Machine-learning estimates for real and hypothetical materials (not calculations):

Crystal & Space group & Functional & Result \\
\hline
orthorhombic intermetallic Zr2Mg & Cmcm & ML-r2SCAN & electronic DOS at the Fermi energy 0.72 per eV per atom \\
trigonal NaTi2(NbO4)3 & P312 & ML-r2SCAN & intensity of the strongest infrared line 6891 km/mol \\
rhombohedral intermetallic PtCuZn6 & R-3m & ML-r2SCAN & atomic volume 13.7 Å³/atom \\
triclinic intermetallic Ag6Zn3Ga2 & P-1 & ML-r2SCAN & ν 0.367 \\